Estimated by a model fitted to DFT

SiC (F-43m), Zr migration by the vacancy mechanism, 3C, on C's site, paired with a vacancy of C, charge -2 by ML-predicted r2SCAN meta-GGA → migration barrier 5.29 eV